# Properties predicted by machine learning for known or invented materials (not first-principles results)

ML-r²SCAN+rVV10 run on Sn₈Ba₁₃Ge₆As₂₂ (I4̄2m, no. 121) finished: hole effective mass = 2.04 mₑ
ML-r²SCAN+rVV10 run on Sb(0001)/W₂C(101) interface (remark: this method failed a lab check) finished: W_sep = 1.80 J/m^2
ML-DFT-r2SCAN run on Mn₃Cu (Imm2, no. 44) finished: E_f = 0.02 eV/atom
ML-DFT-r2SCAN run on Li₃P₁₁ (Cm, no. 8), for T = 300 K finished: kL (no isotope scattering) = 1.74 W m-1 K-1
ML-DFT-r2SCAN run on amorphous AlO₁.₀₄N₀.₃₁ (remark: a learned potential made the glass) finished: formation energy per atom = -2.62 eV/atom
ML-DFT-r2SCAN run on CsGaC₂O₆ (Ccce, no. 68), (010) surface plane finished: γ_surf = 0.24 J/m^2
an ML model of the study of adsorption in HSE06+D4 (starting from r²SCAN's structures) run on Zn₃TaZr₄ (Immm, no. 71), (001) surface plane finished: hydrogen adsorption energy E_ads at the HSE06-D4 level = -1.16 eV
ML-r²SCAN+rVV10 with HSE06 band edges run on R-3m Sr3V2O8(0001) on P63/mmc BN(0001) finished: hole barrier from Sr₃V₂O₈ into BN = 1.22 eV
ML-DFT-r2SCAN run on Al₁₂ZnSr₇O₂₄Se₂ (R3m, no. 160) finished: estimated E_gap = 3.28 eV
ML-r²SCAN+rVV10 run on LiGe₂Te₃ (P3̄m1, no. 164) finished: estimated E_gap = 0.00 eV
ML-r²SCAN+rVV10 run on Fm-3m KI(110) on Pmc21 AlGaN2(100) [wurtzite (11-20)], fit 2 (remark: this method failed a lab check) finished: W_sep = 0.45 J/m^2
ML-r²SCAN, quasi-harmonic to first order run on La₂K₄CIBr₂ (Cmmm, no. 65) finished: r2SCAN-calculated average linear thermal expansivity at T = 300 K = 25.8 ppm/°C